Estimates from a network trained on simulations for known or invented materials (not calculations):

With ML-r2SCAN+rVV10, we obtain for Bi3Se4(0001) on top of PdTe(10-10), lattice match 2 a closest atomic contact across the interface of 3.16 Å.
With ML-r2SCAN+rVV10, we obtain for GeF2(011) on top of SrTiO3(100) a closest atomic contact across the interface of 1.90 Å.
Calculations on Pm-3m YAg(100) on Pm-3m Pd3Sn(100) with ML-r2SCAN+rVV10 yield a closest atomic contact across the interface of 2.69 Å.
Calculations on Ru7B3(11-20) on top of NdSb(100) with ML-r2SCAN+rVV10 yield a closest atomic contact across the interface of 2.52 Å.
With ML-r2SCAN+rVV10, we obtain for C2/m Gd3BiO3(100) on I4mm BaSrTi2O6(110) [perovskite (100)] a closest atomic contact across the interface of 1.96 Å.
With ML-r2SCAN+rVV10, we obtain for BaAg5(0001) on top of Nb3Au(111) a closest atomic contact across the interface of 2.70 Å.
Calculations on Nb4AlC3(0001) on top of Ta2C(01-11) with ML-r2SCAN+rVV10 yield a closest atomic contact across the interface of 2.31 Å.
With ML-r2SCAN+rVV10, we obtain for ZrN(100) on top of AlGaAs2(100) [zincblende (110)] a closest atomic contact across the interface of 2.67 Å.
With ML-r2SCAN+rVV10, we obtain for LaBO3(101) on top of AlGa3N4(010) [wurtzite (11-20)] a closest atomic contact across the interface of 1.83 Å.
With ML-r2SCAN+rVV10, we obtain for R-3m Bi(0001) on R-3m KNdTe2(0001) a closest atomic contact across the interface of 3.61 Å.
Calculations on SrS(100) on top of TaIr3(110), lattice match 2 with ML-r2SCAN+rVV10 yield a closest atomic contact across the interface of 2.45 Å.
With ML-r2SCAN+rVV10, we obtain for ZnSe(100) on top of Ru(0001) a closest atomic contact across the interface of 2.44 Å.